Estimated by a model fitted to DFT

Calculations on P63/mmc RhTe(10-10) on F-43m InP(100) with ML-predicted r2SCAN+rVV10 (remark: this method failed a lab check: work of separation) yield a separation work of 1.65 J/m².